Estimates from a network trained on simulations (not simulated directly)

Hf₄TiSi₃O₁₆ (space group Cmmm) was studied in ML-r2SCAN, where its total infrared intensity equals 28673 km/mol.

Within ML-r²SCAN and HSE06, Ca5CuO6 (space group C2/m) is found to have a total infrared intensity of 8308 km/mol.